{"formula": "amorphous SiBaAlOxNy (Si:Ba:Al = 83:10:7, O:N = 47:53)", "xc": "ML-r2SCAN with HSE06's shift", "remark": "a learned potential made the glass; this method failed a lab check", "estimated Tauc band gap [eV]": 4.9}
{"formula": "amorphous In0.75Bi0.25O1.5", "xc": "ML-r2SCAN with HSE06's shift", "remark": "a learned potential made the glass; this method failed a lab check", "estimated Tauc band gap [eV]": 2.6}